Estimates for ideal, clean interfaces

hexagonal Ti₃AlC₂(0001) on cubic Ni₃Si(111); surrogate r²SCAN+rVV10; work of separation W_sep 4.66 J/m²
cubic TbHg(111) on cubic VRh₃(111); surrogate r²SCAN+rVV10; work of separation W_sep 3.47 J/m²
tetragonal AlInP₂(112) [zincblende (110)] on tetragonal CuInSe₂(110); surrogate r²SCAN+rVV10; work of separation W_sep 1.49 J/m²
hexagonal Ti₅Si₃(101̄0) on orthorhombic BaTiO₃(100); surrogate r²SCAN+rVV10 (remark: this method failed a lab check: work of separation); work of separation W_sep 3.41 J/m²
orthorhombic Ru₅Si₃(100) on orthorhombic SrCaGe(001); surrogate r²SCAN+rVV10 (remark: this method failed a lab check: work of separation); work of separation W_sep 2.39 J/m²
orthorhombic BaCu₂S₂(001) on orthorhombic BaI₂(001); surrogate r²SCAN+rVV10; work of separation W_sep 0.74 J/m²
R-3c RhF3(01-12) on R-3c LaAlO3(0001); surrogate r²SCAN+rVV10; work of separation W_sep 2.1 J/m²
Pm-3m TaIr3(111) on Pnma SnSe(100); surrogate r²SCAN+rVV10 (remark: this method failed a lab check: work of separation); work of separation W_sep 1.77 J/m²
hexagonal Dy(0001) on cubic RbCl(100); surrogate r²SCAN+rVV10 (remark: this method failed a lab check: work of separation); work of separation W_sep 0.38 J/m²
cubic LaH₂(111) on orthorhombic Mo₂C(101); surrogate r²SCAN+rVV10; work of separation W_sep 2.56 J/m²
trigonal Ta₂C(011̄1) on rhombohedral NaHF₂(112̄0); surrogate r²SCAN+rVV10 (remark: this method failed a lab check: work of separation); work of separation W_sep 0.8 J/m²
cubic Cu(110) on tetragonal Co₂B(110); surrogate r²SCAN+rVV10; work of separation W_sep 4.07 J/m²